Estimated by a model fitted to DFT

Crystal & System & Functional & Binding energy (positive if they attract) (Fermi level at the conduction band's bottom) [eV] \\
\hline
3C-SiC & nearest-neighbor $\mathrm{H_{i}}$–$\mathrm{Be_{i}}$ pair & ML-estimated DFT-HSE06 & 1.82 \\